Surrogate-model predictions

ZnO (11−20)–Sr (001) interface
functional: ML-r²SCAN+rVV10
remark: this method failed a lab check: a work of adhesion's change between two substrates
work of separation: 1.45 J/m²

HfTe3 (001) [P21/m] covered by PaAs2 (001) [P4/nmm]
functional: ML-r²SCAN+rVV10
work of separation: 0.71 J/m²